Estimates for ideal, clean interfaces

Fe(110)–TiO2-terminated SrTiO3(001) interface
functional: ML-r2SCAN+rVV10
remark: this method failed a lab check: a work of adhesion's change between two substrates
work of interfacial separation per unit area: 1.95 J/m²

Cc Cu2SnS3(010) on P-43m Cu3VSe4(110)
functional: ML-r2SCAN+rVV10
interface separation energy: 0.87 J/m²

Pm-3m MgAu(100) on R-3m Bi(01-12)
functional: ML-r2SCAN+rVV10
interface separation energy: 1.42 J/m²

Ni3B(010)/PrB6(111) interface
functional: ML-r2SCAN+rVV10
interface separation energy: 3.56 J/m²

I4/mcm Zr2Ni(110) on Pm-3m MgAu(111)
functional: ML-r2SCAN+rVV10
interface separation energy: 2.92 J/m²

CaMnO3(010)/WO3(001) interface
functional: ML-r2SCAN+rVV10
interface separation energy: 0.98 J/m²

SrMg2As2(0001)/BaO2H2(001) interface
functional: ML-r2SCAN+rVV10
interface separation energy: 1.11 J/m²

Ni3P(101)/Zr2InN(0001) interface
functional: ML-r2SCAN+rVV10
interface separation energy: 4.66 J/m²

TiAlN2(110) [rock salt (100)]/ScPtSb(100) interface
functional: ML-r2SCAN+rVV10
remark: this method failed a lab check: work of separation
interface separation energy: 1.34 J/m²

BaMoO4(101)/SrNb2O6(101) interface
functional: ML-r2SCAN+rVV10
interface separation energy: 0.9 J/m²

CaTi2O4(001)/cubic GaN(100) interface
functional: ML-r2SCAN+rVV10
remark: this method failed a lab check: work of separation
interface separation energy: 2.78 J/m²

NiAl(111)/cubic ZrO2(111) interface
functional: ML-r2SCAN+rVV10
remark: this method failed a lab check: work of separation
interface separation energy: 1.44 J/m²